Estimated by a model fitted to DFT

We ran ML-predicted r²SCAN+rVV10 on a cubic CsPbBr₃(110)/CdGeAs₂(110) junction and found that its ideal work of separation is 0.37 J m-2.

We ran ML-predicted r²SCAN+rVV10 on a TiRu(100)/PbS(110) junction (remark: this method failed a lab check: work of separation) and found that its ideal work of separation is 2.4 J m-2.

We ran ML-predicted r²SCAN+rVV10 on I-4 Ni3P(110) on R-3m Bi4Se3(0001) and found that its ideal work of separation is 1 J m-2.

We ran ML-predicted r²SCAN+rVV10 on Ce(001) on BiOCl(001) (matlockite structure) (remark: this method failed a lab check: a work of adhesion's change between two substrates) and found that its ideal work of separation is 1.08 J m-2.

When a TaSi₂(101̄0)/PbTe(100) junction is calculated with ML-predicted r²SCAN+rVV10 (remark: this method failed a lab check: work of separation), the ideal work of separation is 1.4 J m-2.

We ran ML-predicted r²SCAN+rVV10 on a Mo₂N(001)/In(110) junction and found that its ideal work of separation is 1.98 J m-2.

We ran ML-predicted r²SCAN+rVV10 on an YCrO₃(110)/InTaO₄(010) junction and found that its ideal work of separation is 1.74 J m-2.

We ran ML-predicted r²SCAN+rVV10 on a WTe₂(001)/Nb₃Si₂(110) junction and found that its ideal work of separation is 1.36 J m-2.

We ran ML-predicted r²SCAN+rVV10 on a KMgF₃(110)/BaSiF₆(112̄0) junction and found that its ideal work of separation is 0.46 J m-2.

We ran ML-predicted r²SCAN+rVV10 on Y(0001)/polar orthorhombic hafnia-structured HfO₂(110) (remark: this method failed a lab check: a work of adhesion's change between two substrates) and found that its ideal work of separation is 2.28 J m-2.

When a VB₂(101̄1)/WB(001) junction is calculated with ML-predicted r²SCAN+rVV10, the ideal work of separation is 3.61 J m-2.

We ran ML-predicted r²SCAN+rVV10 on Pm-3m LuPd(100) on P-6m2 TaN(10-10) and found that its ideal work of separation is 3.31 J m-2.

When a tetragonal YSi₂(001)/PtGe₂(101) junction is calculated with ML-predicted r²SCAN+rVV10, the ideal work of separation is 2 J m-2.

When a body-centered cubic W(100)/rhombohedral MoS₂(0001) junction is calculated with ML-predicted r²SCAN+rVV10 (remark: this method failed a lab check: work of separation), the ideal work of separation is 2 J m-2.

When a SiTe₂(0001)/MgCu₂(110) junction is calculated with ML-predicted r²SCAN+rVV10, the ideal work of separation is 1.71 J m-2.

When a Mo₃Ga(100)/TaNi₂(112) junction is calculated with ML-predicted r²SCAN+rVV10, the ideal work of separation is 4.86 J m-2.

We ran ML-predicted r²SCAN+rVV10 on an In(101)/BaWO₄(001) junction (remark: this method failed a lab check: work of separation) and found that its ideal work of separation is 0.39 J m-2.

When P63/mmc Ti2AlC(0001) on Fm-3m ZrB12(110) is calculated with ML-predicted r²SCAN+rVV10, the ideal work of separation is 5.56 J m-2.

We ran ML-predicted r²SCAN+rVV10 on a NbGa₃(101)/Mo₅Si₃(101) junction and found that its ideal work of separation is 3.92 J m-2.

When P63/mmc Sm(0001) on P21/m ZrS3(001) is calculated with ML-predicted r²SCAN+rVV10 (remark: this method failed a lab check: work of separation), the ideal work of separation is 2.57 J m-2.

We ran ML-predicted r²SCAN+rVV10 on a ZrAl₃(101)/TiAlN₂(001) [rock salt (100)] junction and found that its ideal work of separation is 2.15 J m-2.

When P21212 Pd7Se4(010) on P63/mmc AuSn(10-10) is calculated with ML-predicted r²SCAN+rVV10, the ideal work of separation is 1.88 J m-2.

When Fm-3m Pd(110) on I-42d CuAlSe2(110) is calculated with ML-predicted r²SCAN+rVV10 (remark: this method failed a lab check: work of separation), the ideal work of separation is 2.1 J m-2.

When Mg(0001)/baddeleyite-structured ZrO₂(111) is calculated with ML-predicted r²SCAN+rVV10 (remark: this method failed a lab check: a work of adhesion's change between two substrates), the ideal work of separation is 0.8 J m-2.

We ran ML-predicted r²SCAN+rVV10 on a TiAl₃(112)/HfO₂(010) (Pbca) junction (remark: this method failed a lab check: work of separation) and found that its ideal work of separation is 2.13 J m-2.

When a HfN(100)/PdGe(101) junction is calculated with ML-predicted r²SCAN+rVV10, the ideal work of separation is 2.35 J m-2.

We ran ML-predicted r²SCAN+rVV10 on a FeNi₃(110)/MgH₂(100) junction (remark: this method failed a lab check: work of separation) and found that its ideal work of separation is 2.47 J m-2.

We ran ML-predicted r²SCAN+rVV10 on a MgAu(111)/Cu₃Sn(100) junction and found that its ideal work of separation is 1.9 J m-2.

When P4/mmm TaRu(101) on P6222 CrSi2(10-10) is calculated with ML-predicted r²SCAN+rVV10 (remark: this method failed a lab check: work of separation), the ideal work of separation is 4.69 J m-2.

We ran ML-predicted r²SCAN+rVV10 on a Ti₂O(101̄0)/K₂MgH₄(001) junction (remark: this method failed a lab check: work of separation) and found that its ideal work of separation is 0.75 J m-2.

When P4/mmm TiAl(110) on P41212 SiO2(100) is calculated with ML-predicted r²SCAN+rVV10 (remark: this method failed a lab check: work of separation), the ideal work of separation is 2.41 J m-2.

When a Pb₃O₄(110)/Ca₃GeO(110) junction is calculated with ML-predicted r²SCAN+rVV10, the ideal work of separation is 1.78 J m-2.